Learned estimates of DFT results for known or invented materials (not simulated directly)

ML-r2SCAN meta-GGA run on CeGdMn3Cu9Br7 [I4/mmm] finished: estimated energy gap = 0.00 eV
ML-r2SCAN meta-GGA run on CdTlRbF4 [I4mm] finished: estimated energy gap = 4.41 eV
ML-r2SCAN meta-GGA run on ordered Zr0.25Ti0.75N [Pm-3m] finished: estimated energy gap = 0.00 eV
ML-r2SCAN meta-GGA run on IrBaSi [Cm] finished: estimated energy gap = 0.00 eV